{"compound": "a-Si0.48Al0.28Ti0.24O1.86", "method": "ML-hybrid DFT (HSE06)", "remark": "a learned potential made the glass", "predicted E_g including tail states [eV]": 4.43}
{"compound": "a-Si0.79Sc0.21OxNy (N/(N+O) = 0.4)", "method": "ML-hybrid DFT (HSE06)", "remark": "a learned potential made the glass", "predicted E_g including tail states [eV]": 4.18}